Within ML-r2SCAN+rVV10, a Fd-3m MgAl<sub>2</sub>O<sub>4</sub>(100)/Pmna PdP<sub>2</sub>O<sub>6</sub>(010) junction (remark: this method failed a lab check) is found to have an ideal work of separation of 1.87 J/m2.

Within ML-DD-RSH-CAM, the point defect Zr<sub>Y</sub> in CuYSe<sub>2</sub> [C2/m] (remark: further charges may be stable) is found to have a (+1/0) level relative to the valence band maximum of 1.49 eV.

Within ML-r2SCAN meta-GGA, TaK<sub>3</sub>H<sub>8</sub> [P6<sub>3</sub>mc] is found to have a clamped-ion dielectric permittivity ε(∞) of 2.87.

Within ML-r2SCAN meta-GGA, a-SiO<sub>2</sub>–Y<sub>2</sub>O<sub>3</sub>–Al<sub>2</sub>O<sub>3</sub>–Sc<sub>2</sub>O<sub>3</sub> (72.6 mol% SiO<sub>2</sub>, 19.7 mol% Y<sub>2</sub>O<sub>3</sub>, 4.5 mol% Al<sub>2</sub>O<sub>3</sub>, 3.2 mol% Sc<sub>2</sub>O<sub>3</sub>) (remark: a learned potential made the glass) is found to have a ΔE<sub>form</sub> of -3.24 eV per atom.

Within ML-r2SCAN+rVV10, amorphous Ti69Hf31 oxynitride with 20% N (remark: a learned potential made the glass) is found to have a Young modulus of 148 GPa.

RaGeS<sub>3</sub> [Pnma] was studied in ML-r2SCAN meta-GGA, where its high-frequency dielectric constant ε<sub>∞</sub> (r2SCAN) equals 4.76.

Within ML-r2SCAN+rVV10 with HSE06 band edges, the R3m MoS<sub>2</sub>(0001)/I4<sub>1</sub>22 CdAs<sub>2</sub>(110) interface is found to have a valence band offset ΔE<sub>v</sub> (positive if lower in CdAs<sub>2</sub>) of -0.77 eV.

Within ML-r2SCAN+rVV10 with HSE06 band edges, R-3 MnTiO3(01-12) on Pcca BiGaO3(001) is found to have a valence band offset ΔE<sub>v</sub> (positive if lower in BiGaO<sub>3</sub>) of 0.46 eV.

Within ML-r2SCAN meta-GGA, Co<sub>4</sub>Hf<sub>3</sub>Dy [Pmmm] is found to have a bulk elastic modulus of 132 GPa.

Within ML-r2SCAN meta-GGA, a neutral C vacancy in Si(CGe2)2 [Pn-3m] (C-rich) is found to have a defect formation enthalpy ΔH<sub>f</sub> of 1.29 eV.

IrFe<sub>4</sub>V(110) [F-43m] was studied in ML-r2SCAN meta-GGA, where its γ<sub>surf</sub> equals 2.54 J/m2.

In11Te16 [P-4m2] was studied in ML-r2SCAN+rVV10, where its shear modulus equals 10.8 GPa.

MnRhPtIn [I-4m2] was studied in ML-DFT (PBEsol), where its predicted bandgap energy equals 0.00 eV.

the F-43m ZnSe(110)/Pm-3m SrZrO<sub>3</sub>(100) interface, lattice match 4 was studied in ML-r2SCAN+rVV10 with HSE06 band edges, where its valence band offset ΔE<sub>v</sub> (positive if lower in SrZrO<sub>3</sub>) equals 1.43 eV.

The (20-21) surface of LaPdIn [P-62m] was studied in ML-r2SCAN meta-GGA, where its γ<sub>surf</sub> equals 1.02 J/m2.

Within ML-r2SCAN+rVV10, Mo<sub>6</sub>Sn<sub>12</sub>Nb<sub>3</sub>TiHf<sub>2</sub> [R3] is found to have a formation enthalpy of -0.12 eV per atom.

Within ML-r2SCAN+rVV10, C<sub>4</sub>H<sub>20</sub>B<sub>6</sub>N<sub>2</sub>O<sub>14</sub> [P-1] is found to have a shear modulus of 13.2 GPa.

Within ML-r2SCAN+U, Cu<sub>6</sub>Os<sub>2</sub>Sc [Pnc2] is found to have a shear modulus of 63 GPa.

Within ML-r2SCAN+U, HfCuYb<sub>2</sub>O<sub>6</sub> [P2<sub>1</sub>/c] is found to have a shear modulus of 75 GPa.

Within ML-HSE06 with spin–orbit coupling, In0.4375Al0.5625As/Al0.4375Ga0.5625As0.5625P0.4375 on AlAs0.1875P0.8125(110) (remark: this method failed a lab check) is found to have a valence band offset ΔE<sub>v</sub> (positive if lower in Al<sub>0.4375</sub>Ga<sub>0.5625</sub>As<sub>0.5625</sub>P<sub>0.4375</sub>) of 0.46 eV.

Within ML-HSE06 with spin–orbit coupling, GaAs0.5Sb0.5/In0.625Ga0.375As0.8125P0.1875 on InP(001) (remark: this method failed a lab check) is found to have a conduction band offset ΔE<sub>c</sub> (positive if lower in GaAs<sub>0.5</sub>Sb<sub>0.5</sub>) of -0.44 eV.

Within ML-r2SCAN+rVV10 with HSE06 band edges, the I4/mmm Sr<sub>2</sub>TiO<sub>4</sub>(110)/Cc Cu<sub>2</sub>GeSe<sub>3</sub>(010) interface is found to have a valence band offset ΔE<sub>v</sub> (positive if lower in Cu<sub>2</sub>GeSe<sub>3</sub>) of -2.73 eV.

the NbRh<sub>3</sub>/Ge(001) contact was studied in ML-r2SCAN with HSE06 band edges (remark: this method failed a lab check), where its Φ<sub>Bn</sub> equals 0.58 eV.

Sr8Ge3N4 [Cc] was studied in ML-r2SCAN+rVV10, where its predicted bandgap energy equals 0.09 eV.

NbTi<sub>3</sub>C<sub>4</sub>(01-15) [R-3m] was studied in ML-r2SCAN meta-GGA, where its γ<sub>surf</sub> equals 2.40 J/m2.

Within ML-r2SCAN meta-GGA, the ScGa<sub>2</sub>/Si(111) contact is found to have an interface energy E<sub>int</sub> of 0.59 J/m2.

amorphous Ti67Al19Se14 oxide was studied in ML-r2SCAN with HSE06's shift (remark: a learned potential made the glass; this method failed a lab check), where its predicted Tauc band gap equals 4.01 eV.

Within ML-r2SCAN+D3, a-Si<sub>33</sub>Se<sub>67</sub> (at.%) (remark: a learned potential made the glass) is found to have a ΔE<sub>form</sub> of -0.39 eV per atom.

the LaLuO<sub>3</sub>/AgSbO<sub>3</sub> heterojunction on SrTiO<sub>3</sub>(001) was studied in an ML model of a dielectric-dependent hybrid with spin–orbit coupling (remark: this method failed a lab check), where its conduction band offset ΔE<sub>c</sub> (positive if lower in LaLuO<sub>3</sub>) equals -4.04 eV.

Within ML-HSE06 hybrid DFT, N on O's site in YBiO4 [P2/c] (remark: further charges may be stable) is found to have a (0/-1) level relative to the valence band maximum of 1.95 eV.

Within ML-r2SCAN meta-GGA, amorphous Ca53Si47 oxide (remark: a learned potential made the glass) is found to have a static dielectric constant ε<sub>0</sub> of 9.1.

Within ML-r2SCAN meta-GGA, Cu<sub>9</sub>Sc<sub>2</sub>LuSe<sub>9</sub> [P3<sub>2</sub>21] (evaluated at temperature T = 300 K) is found to have a monoisotopic lattice thermal conductivity of 0.77 W/(m·K).